Machine-learning estimates, not calculations

1. beta-Ga2O3 in C2/m, Nb on Ga's site next to Zn on Ga's site: ML-HSE06 hybrid DFT (remark: shallow levels aren't counted) E(+1/+2) - E_VBM 0.26 eV
2. diamond-cubic elemental silicon, V_Si-mediated Ba_Si diffusion, charge state -1: estimated r2SCAN meta-GGA migration barrier 2.64 eV
3. 2H-tungsten(IV) selenide in P6₃/mmc, #194, O-Li pair (O_Se–Liᵢ): surrogate HSE06 hybrid DFT binding energy of the complex for neutral defects (isolated defects minus complex) 0.01 eV
4. low quartz (silicon dioxide), Al-Zn pair (AlSi–ZnSi): ML-estimated HSE06 hybrid DFT (remark: shallow levels aren't counted) E(-3/-2) - E_VBM 4.51 eV
5. β-trisilicon tetranitride in P6₃/m, #176, S-vacancy pair (SN–VSi): ML-HSE06 hybrid DFT (remark: shallow levels aren't counted) E(0/+1) - E_VBM 0.69 eV
6. h-boron nitride, As-Hf pair (AsN–HfB): estimated HSE06 hybrid DFT (remark: shallow levels aren't counted) E(+1/+2) - E_VBM 0.47 eV
7. diamond-cubic germanium, V_Ge-mediated Cr_Ge diffusion, charge state +3: surrogate HSE06 hybrid DFT migration barrier 1.55 eV
8. rhombohedral perovskite lanthanum aluminum oxide, F-Li pair (Fᵢ–Liᵢ): ML-predicted HSE06 hybrid DFT binding energy of the complex for Fermi level in the middle of the gap (isolated defects minus complex) 0.5 eV
9. 4H-carborundum, V_Si-mediated O_Si diffusion, charge state +1: ML-estimated r2SCAN meta-GGA migration barrier 5.76 eV
10. orthorhombic yttrium trifluoride, diffusion of interstitial Pd, charge state +2: ML-predicted r2SCAN meta-GGA migration barrier 1.85 eV
11. alpha-Al2O3 in R-3c, Fe on Al's site next to interstitial vanadium (V, which isn't a vacancy): ML-predicted HSE06 hybrid DFT binding energy of the complex for Fe_Al′ + vanadiumᵢ′ → (Fe_Al-vanadiumᵢ)′′ (isolated defects minus complex) 1.59 eV
12. 2H-molybdenum(IV) sulfide, P-O pair (P_Mo–Oᵢ): surrogate HSE06 hybrid DFT (remark: shallow levels aren't counted) E(-1/0) - E_VBM 0.32 eV
13. monoclinic ZrO2 in P21/c, Nb on Zr's site next to interstitial Be: ML-HSE06 hybrid DFT (remark: shallow levels aren't counted) E_CBM - E(-1/+1) 0.61 eV
14. fluorite-type calcium difluoride, diffusion of interstitial S, charge state 0: ML-predicted r2SCAN meta-GGA migration barrier 0.62 eV
15. wurtzite aluminium nitride in P6₃mc, #186, O atom occupying a N lattice site paired with vanadium in an interstitial position: ML-predicted HSE06 hybrid DFT binding energy of the complex for O_N• + vanadiumᵢ× → (O_N-vanadiumᵢ)• (isolated defects minus complex) 0.5 eV
16. zinc-blende gallium(III) arsenide in F4̄3m, #216, Ga-Ti pair (GaAs–TiGa): ML-predicted HSE06 hybrid DFT binding energy of the complex for neutral defects (isolated defects minus complex) 1.05 eV